Estimates, from a fitted model

Columns: ML-estimated band gap [eV]; ML-estimated thermal expansion coefficient α [ppm/°C]; ML-estimated modulus of rigidity [GPa]
MgTe9SnAs8, 0.71 17.6 19.9
molybdenum tungsten sulfide Mo0.6W0.4S2, 2.00 7.3 40.6
Ba0.02Hg0.98Cd2S3, 1.78 3.6 16.9
LiGaSi2Se6, 2.88 11.0 16.5
Ba0.25Mg0.75Y2S4, 2.89 9.9 29.1
In8S3.7Te11.3, 1.21 14.2 13.3
SrHfSi3O9, 6.98 2.9 58
cesium zinc selenide Cs2Zn3Se4, 3.19 21.9 14.5